Learned estimates of DFT results for possibly hypothetical materials

| Formula | Space group | System | Method | Remark | Result |
|---|---|---|---|---|---|
| Mg3GaNi8 | R3m | - | ML-r2SCAN | - | resistivity times mean free path 10.5 ×10⁻¹⁶ Ω m² |
| Cs2LiAsO4 | Cmc21 | - | ML-r2SCAN | - | transverse sound speed 1.71 km/s |
| Al5Mo7N14 | C2221 | - | ML-r2SCAN | - | states at the Fermi level 0.109 per eV per atom |
| BrFeF8 | P21 | - | ML-HSE06 | - | estimated least direct gap 4.48 eV |
| Y2NbCo2 | Immm | - | ML-r2SCAN | - | mean sound speed 2.58 km/s |
| MnMo6Se8 | R-3 | - | ML-r2SCAN | - | sunlight absorbed by an opaque piece 60.0 % |
| Ca4PNSe | Cmcm | at T = 300 K | ML-r2SCAN | - | frequency below which heat is carried (90%) 338 cm-1 |
| PtSn2(PO4)2 | P-1 | - | ML-r2SCAN | - | electron density of states mass 2.44 m_e |
| Ti6MnCd5Hg3Br30 | C2/m | - | ML-r2SCAN+U+rVV10 and HSE06 | - | strongest infrared line's intensity 1022 km/mol |
| CuInSe2(110) (I-42d) covered by PrOI(001) (P4/nmm) | - | - | ML-r2SCAN+rVV10 with HSE06 band edges | 4f levels left out | conduction offset (film less substrate) 2.20 eV |
| Ba4N2ICl | P2/m | - | ML-r2SCAN+rVV10 | - | estimated least direct gap with spin-orbit coupling 1.17 eV |
| Na3Ba3BiAs2 | P-62m | - | ML-r2SCAN+rVV10 shifted to the HSE06 gap | - | birefringence at long wavelengths 0.036 |